ML-r²SCAN gives Zr2PdSi2 (C2/m) a r2SCAN plasma frequency of 2.72 eV.

ML-r²SCAN gives Sc6Fe2Y (Immm) an estimated electronic band gap of 0.00 eV.

ML-r²SCAN+rVV10 with HSE06 band edges gives Cs2ZrCl6(111) [Fm-3m] on a MgGeP2(110) [I-42d] substrate a valence band offset E_v(Cs2ZrCl6) − E_v(MgGeP2) of -2.74 eV.

ML-r²SCAN+rVV10 predicts that Ti3O(10-10) [P-31c] grown on SrSb2O6(11-20) [P-31m] (remark: this method failed a lab check) has a W_sep of 5.27 J m-2.

ML-r²SCAN+rVV10 gives amorphous Hf80La11Mg9 oxide (remark: a learned potential made the glass) a Young's modulus of 137 GPa.

ML-r²SCAN gives SrSn(PO4)2 (C2/c) an average LTC at 300 K excluding isotope scattering, from r2SCAN Boltzmann transport calculations of 2.64 W/m-K.

ML-r²SCAN+rVV10 with HSE06 band edges predicts that K2S(111) [Fm-3m] on a Mg2Si(110) [Fm-3m] substrate has a valence band offset E_v(K2S) − E_v(Mg2Si) of -2.17 eV.

ML-r²SCAN gives Hg2Mo2O7 (P-1) (remark: without LO-TO splitting) a maximum zone-center phonon frequency (no LO-TO splitting) of 952 cm^-1.

ML-r²SCAN+rVV10 with HSE06 band edges gives X1 oxyorthosilicate-type La2SiO5(100) with a V(110) overlayer a Schottky barrier to the conduction band of 1.66 eV.

ML-r²SCAN+rVV10 gives the ThNCl bilayer (remark: this method failed a lab check) a work of separation W_sep of 0.422 J m-2.

ML-PBEsol predicts that HfNb3Te3Se3 (Cm) has a bulk elastic modulus of 66 GPa.

ML-r²SCAN+rVV10 predicts that 1L PtTe2 on a VS2 electrode has a work of separation without relaxation of 0.34 J m-2.